These calculated values have been blurred a little, so none is exact

1. zinc-blende GaAs (F-43m), single S atom replacing As paired with N on the As sublattice at nearest-neighbour distance: approximate HSE06 binding energy with the Fermi level at mid-gap -0.07 eV
2. HfZrO4 (Pc), nearest-neighbour configuration of the Ga_Hf substitutional defect and a single C atom replacing O, an ordered alloy: approximate HSE06 binding energy (attraction positive) for C_O(+2) + Ga_Hf(-1) → C_O–Ga_Hf(+1) 2.82 eV
3. monoclinic HfO2, In_Hf-F_i complex: approximate HSE06 (remark: In_Hf–F_i(0) can rearrange into a lower defect; the host may rearrange around In_Hf–F_i(0); In_Hf–F_i can rearrange into a lower defect; the host may rearrange around F_i(0); F_i can rearrange into a lower defect) pair binding energy (In_Hf(0) + F_i(0) → In_Hf–F_i(0)) 2.04 eV
4. 4H-SiC, single Ti atom replacing Si with the N_C substitutional defect as its nearest neighbour: approximate HSE06 energy gain upon N_C(+1) + Ti_Si(-1) → N_C–Ti_Si(0) 1.16 eV
5. cubic Y2O3 (Ia-3), H interstitial beside a V_Y vacancy: approximate HSE06 binding energy of the pair in charge state -2 1.9 eV
6. wurtzite GaN, Al_Ga-Sn_Ga pair: approximate HSE06 stabilization energy of the pair in Al_Ga(0) + Sn_Ga(+1) → Al_Ga–Sn_Ga(+1) -0.13 eV
7. α-quartz SiO2, extra O atom between lattice sites immediately neighbouring the Zr_Si substitutional defect: approximate HSE06 association energy for Zr_Si(0) + O_i(+1) → Zr_Si–O_i(+1) 1.04 eV